These calculated values have been blurred a little, so none is exact.

Turning to S on O's site next to Zn on Ga's site in beta-Ga2O3 (C2/m), the approximate HSE06 hybrid DFT transition level below conduction band (+1/-1) amounts to about 1.94 eV.
The transition level below conduction band (0/-2) for aluminum on a lattice site complexed with arsenic on a lattice site in cubic diamond (C) (remark: at or just beyond a band edge in HSE06), according to approximate HSE06 hybrid DFT, is about 0.05 eV.
As for oxygen in an interstitial position complexed with oxygen in an interstitial position in 4H-SiC (P63mc, no. 186) (remark: O_i–O_i(+2) can rearrange into a lower defect), the transition level below conduction band (+2/0) with approximate HSE06 hybrid DFT comes out at about 2.81 eV.
The approximate HSE06 hybrid DFT number for the transition level below conduction band (+1/-1) of Mg on Al's site next to a vacancy of O in θ-Al2O3 (C2/m) is about 2.94 eV.
Applied to substitutional gallium on the silicon site complexed with interstitial carbon in 4H-SiC (P63mc, no. 186), approximate HSE06 hybrid DFT gives the transition level below conduction band (+1/0) as 1.40 eV.
Approximate HSE06 hybrid DFT puts the transition level below conduction band (-1/-2) for O on As's site next to a vacancy of Ga in zinc-blende GaAs (F-43m) at about 0.14 eV.
